Learned estimates of DFT results for materials that may not exist (not simulated directly):

1. orthorhombic BaIr₂ (Pnma), neutral missing Ba atom, Ba-rich: ML-DFT-r2SCAN formation energy 2.70 eV
2. cubic CoSbTi (F4̄3m), neutral missing Sb atom, Sb-rich: ML-DFT-r2SCAN formation energy 5.76 eV
3. SrRu4Ge12 (Im-3), neutral Ge vacancy, Ge-rich: ML-DFT-r2SCAN formation energy 1.90 eV
4. ScPt5Ga2 (Pbam), neutral Sc vacancy, Sc-rich: ML-DFT-r2SCAN formation energy 3.94 eV
5. monoclinic MgO₄W (P2/c), neutral missing O atom, O-rich: ML-r²SCANh formation energy 5.67 eV
6. ScAu2Ge (Fm-3m), neutral Ge vacancy, Ge-rich: ML-DFT-r2SCAN formation energy -0.04 eV
7. orthorhombic CuPbSe₃Yb (Cmcm), neutral missing Pb atom, Pb-rich: ML-r²SCAN+rVV10 formation energy 2.03 eV
8. triclinic Ni₄O₉PV (P1̄), neutral missing O atom, O-rich: ML-DFT-r2SCAN formation energy 3.88 eV